# Surrogate-model predictions for materials that may not exist (not first-principles results)

[ML-r2SCAN+rVV10] monoclinic CdAgKS₂ (P2/c): hole mass = 1.03 m_e
[ML-r2SCAN] tetragonal Tc₃Cu₄Sc₂Cs₃O₂₀ (I4₁/a): hole mass = 15.2 m_e
[ML-r2SCAN] trigonal Cu₆Sr₂BaO₆ (P-31m): hole mass = 3.3 m_e
[ML-r2SCAN+rVV10] triclinic In₅Tl₆AuRb₆Cs₂ (P-1): hole mass = 1.14 m_e
[ML-r2SCAN+rVV10] rhombohedral SnNi₂Cl₆ (R-3): hole mass = 3.23 m_e
[ML-r2SCAN] monoclinic ZrBaAs₂O₈ (C2/m): hole mass = 3.9 m_e
[ML-r2SCAN] triclinic RuAl₂₄B₇N₃₂ (P1): hole mass = 10.1 m_e
[ML-r2SCAN+rVV10] monoclinic Mo₃Te₂Se₄ (Cm): hole mass = 1.14 m_e